# Predictions of a model fitted to DFT for materials that may not exist (not first-principles results)

We ran ML-r2SCAN+rVV10 with HSE06 band edges on a P6_3/mmc MoTe2(0001)/F-43m GaP(100) heterostructure, coincidence cell 2 and found that its VBO (MoTe2 − GaP) is -0.35 eV.